F₁₆Cu₁₃ (I4̄3m, No. 217), (110) slab / ML-r2SCAN / E_surf 0.26 J m⁻²
Ce₂Zn₆Si₃ (P6̄2m, No. 189), (112̄1) slab / ML-r2SCAN / H adsorption energy (r2SCAN) -0.61 eV
rhombohedral BaTiO₃(112̄0) on top of orthorhombic Ag₃PS₄(100), coincidence cell 2 / ML-r²SCAN+rVV10 with HSE06 band edges / valence-band offset (BaTiO₃ minus Ag₃PS₄) -1.54 eV
SrHBr bilayer / ML-r²SCAN+rVV10 (remark: this method failed a lab check) / work of separation 0.320 J m⁻²
cubic LaRu₂(111)/tetragonal BaTe₃(100) / ML-r²SCAN+rVV10 (remark: this method failed a lab check) / work of separation 2.26 J m⁻²
Ba8Ti2AgIn (P2/m) / ML-r2SCAN / ωp 1.21 eV
rhombohedral RbPrSe₂(101̄1) on top of rhombohedral KPrS₂(101̄4) / ML-r²SCAN+rVV10 with HSE06 band edges (remark: 4f levels left out) / valence-band offset (RbPrSe₂ minus KPrS₂) 0.38 eV
MgWO₄(010) (wolframite structure)/CuPd(110) interface / ML-r²SCAN+rVV10 (remark: this method failed a lab check) / work of separation 0.79 J m⁻²
C5H16Cl2O9P2Zn (P-1), (11-1) surface / ML-r²SCAN+rVV10 / IP 6.81 eV
Pt(C) alloy at 600 K / ML-r2SCAN / grain-boundary segregation free energy ΔG_seg -0.35 eV
ErSb on top of 4H-SiC(0001̄) / ML-r2SCAN / interfacial energy σ 1.86 J m⁻²
Fe₂Cu₂Ga (R3̄m, No. 166) / ML-r²SCAN, from the Fermi surface / mean plasma frequency 6.08 eV